Output of a DFT surrogate (not first-principles results).

[ML-HSE06 + spin-orbit coupling] AlPSb (Sb fraction 0.9375)/AlGaSb (Al fraction 0.4375) heterojunction, strained to InP (001) (remark: this method failed a lab check): electron barrier from the first layer into the second = 0.07 eV
[ML-r²SCAN] crystalline HfC/a-SiO2 (remark: a learned potential made the glass): unrelaxed work of separation = 1.02 J/m²
[ML-HSEsol] BaLa2N2O9 [I4/mmm]: predicted band gap = 4.54 eV
[ML-r2SCAN+rVV10] Cd(0001) on Sr-ended SrZrO3(010) (orthorhombic perovskite structure) (remark: this method failed a lab check): work of separation = 0.66 J/m²
[ML-r2SCAN+rVV10 with HSE06 band edges] trigonal SiO2(01-11) on Ca4As2O(001): valence offset (film less substrate) = -4.70 eV
[ML-r²SCAN] SiSn [R3m]: formation energy = 0.16 eV per atom
[ML-r2SCAN+rVV10 with HSE06 band edges] IrGe4(10-11)/LaScO3(001) (remark: this method failed a lab check): electron barrier = 2.44 eV
[ML-r2SCAN+rVV10] Bi2Ru2O7(110) on top of TiO2(100) [P4_2/mnm] (remark: this method failed a lab check): work of separation = 0.88 J/m²
[ML-r²SCAN] C6H8K2O8 [P2_1/c]: mean electron effective mass = 7.0 electron masses
[ML-r2SCAN+rVV10 with HSE06 band edges] MgAg(111)/cubic LaAlO3(110) (remark: this method failed a lab check): electron barrier = 0.53 eV
[ML-r²SCAN] Nb8Fe [Fmmm]: predicted band gap = 0.00 eV
[ML-r²SCAN] L21 GdCu2In: plasma frequency = 4.55 eV
[ML-r2SCAN with HSE06's shift] glassy Te-Ge-Sb-Se (22 at.% Ge, 7 at.% Sb and 5 at.% Se, balance Te) (remark: a learned potential made the glass; this method failed a lab check): predicted Tauc gap = 0.60 eV
[ML-HSE] Sr9O4I10 [P4/n], (110) facet, from the bulk band edges: ionization potential = 6.54 eV
[ML-r2SCAN+D3] amorphous Se16Te84 (remark: a learned potential made the glass): formation energy = 0.11 eV/atom
[ML-r²SCAN] Ca3Ga2Ti4O14 [C2]: electronic permittivity = 4.32
[ML-r²SCAN] La11Au2Fe10 [C2/m], (001) surface: surface energy = 0.64 J/m²
[ML-HSE] Ba2Sr(BO3)2 [R-3m]: electronic permittivity = 2.98
[ML-r2SCAN+rVV10] glassy HfLaON (29.3 at.% Hf, 10.8 at.% La, 29.9 at.% O and 29.9 at.% N) (remark: a learned potential made the glass): formation energy = -2.70 eV/atom
[ML-GGA-PBEsol] Hf2Ge [P4_2/mnm]: predicted band gap = 0.00 eV
[ML-HSE06 + spin-orbit coupling] SiSn (Sn fraction 0.59375)/SiGe (Ge fraction 0.15625) heterojunction, strained to Ge (110) (remark: this method failed a lab check): electron barrier from the first layer into the second = 0.01 eV
[ML-r²SCAN] La2RhPd3Ge4 [P-4m2]: plasma frequency = 4.16 eV
[ML-r²SCAN] ZnAlAsS [I2_12_12_1] (remark: without LO-TO splitting): highest zone-center phonon frequency = 408 cm⁻¹
[ML-HSE] Li8MgCu7Te4O24 [Pm]: predicted band gap = 3.14 eV
[ML-r²SCAN] Na2AcBiF8 [R-3c]: formation energy = -3.37 eV per atom
[an ML model of a learned potential] glassy Se-Te-As-Ge (27 at.% Te, 16 at.% As and 14 at.% Ge, balance Se): density = 4.57 g/cm³
[ML-r²SCAN] Ta3Te2 [I4/mmm]: bulk modulus = 53 GPa
[ML-r²SCAN] Hf3Si2/AlGaSb2(110): interface energy = 1.00 J/m²
[ML-r²SCAN] WFe6O5 [Cmmm]: bulk modulus = 164 GPa
[ML-r²SCAN] Ti3Li13 [Pm-3m], (111) facet: surface energy = 0.68 J/m²
[ML-r²SCAN] Ba6N3IBr2 [P-3m1]: mean lattice thermal conductivity with one isotope of each element at 300 K by the Boltzmann equation in r2SCAN = 1.12 W/(m K)
[ML-r2SCAN with HSE06 band edges] NbH2/AlGaN2(10-10) (remark: this method failed a lab check): electron barrier = 1.69 eV